Surrogate-model predictions

{"compound": "monoclinic HfO2", "space_group": "P21/c", "system": "Li on Hf's site next to interstitial O", "method": "ML-estimated HSE06", "remark": "shallow levels aren't counted", "(-1/-3) charge transition level above the VBM [eV]": 2.12}